- Tm(0001) [P6_3/mmc]/ZrO2(11-1) [P2_1/c] Schottky contact: ML-r2SCAN+rVV10 with HSE06 band edges (remark: this method failed a lab check; 4f levels left out) electron barrier 0.68 eV
- Ca16La7NdTa8O48 (Cm): ML-DFT-r2SCAN electron effective mass 2.51 m_e
- Lu5S2 (C2/c): ML-DFT-HSE06 predicted band gap 0.00 eV
- PbHfO3/PbHf0.5Ti0.5O3 on LaLuO3(001): an ML model of a dielectric-dependent hybrid with spin–orbit coupling (remark: this method failed a lab check) hole barrier from the first layer into the second -0.03 eV
- MgGa2O4(001) covered by Sn(100): ML-r2SCAN+rVV10 (remark: this method failed a lab check) work of separation 0.46 J/m²
- Cu3Li3Ta2S8 (R3m): ML-DFT-r2SCAN predicted band gap 2.12 eV
- C6H4Cl2Ra2 (P2_1/c): ML-r2SCAN+rVV10 electron effective mass 1.25 m_e
- a-Ge18Si27Te35Se20: ML-DFT-HSE06 (remark: a learned potential made the glass) predicted gap without tail states 1.78 eV
- a-Si0.65Ti0.29Ta0.06O1.796N0.156: ML-DFT-r2SCAN (remark: a learned potential made the glass) formation energy -2.77 eV/atom
- monolayer GeS on IrO2(110): ML-r2SCAN+rVV10 with HSE06 band edges (remark: this method failed a lab check) electron barrier 1.40 eV
- Ho3Tl (Pnma): ML-DFT-r2SCAN (remark: 4f levels left out) predicted band gap 0.00 eV
- Sr2MnAs2 (Cmc21): ML-DFT-r2SCAN hole mass 1.37 m_e
- amorphous Pb61Ge17Ni14Hf8 oxide: ML-r2SCAN+rVV10 (remark: a learned potential made the glass) formation energy -1.68 eV/atom
- Hf3TiO8 (P-1), hafnium self-interstitial (Hf_i): ML-DD-RSH-CAM (remark: further charges may be stable) transition level above valence band (0/-1) 5.17 eV
- LiSc2MnV2O8 (P1): ML-r2SCAN+U (remark: without LO-TO splitting) highest zone-center phonon 689 cm-1
- KMg4P3 (P4/mmm): ML-DFT-r2SCAN mean lattice thermal conductivity with one isotope of each element at 300 K by the Boltzmann equation in r2SCAN 3.06 W/(m K)
- C5H6N3Br (010) (P-1): ML-r2SCAN+D4 ionization potential 5.72 eV
- GeH17C12N5 (Cmmm): ML-r2SCAN+rVV10 hole mass 2.44 m_e
- Sc2Bi3Al3S12 (P312), (10-10) surface: ML-DFT-r2SCAN surface energy 0.39 J/m2
- RbC4O3N2H4Cl (P2_1/c), interchange of one Cl atom and one Rb atom, charge: 0: ML-DFT-r2SCAN energy to exchange two nearby atoms 3.99 eV
- MgCd2Zn2Se5 (P2): ML-r2SCAN+rVV10 hole mass 0.88 m_e
- Li3Gd(CO3)3 (Ama2): ML-DFT-r2SCAN (remark: without LO-TO splitting) highest zone-center phonon 1621 cm-1
- Ba8RhPdPt2 (Cmmm): ML-DFT-r2SCAN plasma frequency 2.02 eV
- Ta2NiPt5 (Pbam): ML-DFT-r2SCAN resistivity at 300 K 40.6 μΩ cm
- La6RuSe5 (C2/m): ML-DFT-r2SCAN shear modulus 32.2 GPa
- SrAl3Ga3MoO12 (Ia-3): ML-r2SCAN+U electronic permittivity 3.89
- Pd8Al (I4/mmm), (112) surface: ML-DFT-r2SCAN surface energy 1.65 J/m2
- amorphous SiO2/HfO2 with an oxide layer of 50% Sn and 50% Ta: ML-DFT-r2SCAN (remark: a learned potential made the glass; this method failed a lab check; the HfO2 is largely crystalline) threshold shift -0.168 V
- Fe(110) on Al-ended Nb2AlC(0001) (211 MAX structure): ML-r2SCAN+rVV10 (remark: this method failed a lab check) work of separation 4.08 J/m²
- a-Mn12Si8B60P20: ML-DFT-r2SCAN (remark: a learned potential made the glass) density 4.39 g/cm³
- P-6m2 ZrTe(11-20) on R-3c RhF3(01-12): ML-r2SCAN+rVV10 (remark: this method failed a lab check) work of separation 3.18 J/m²
- CaMgB4S8 (Im-3m): ML-G0W0 with spin-orbit coupling predicted band gap 4.03 eV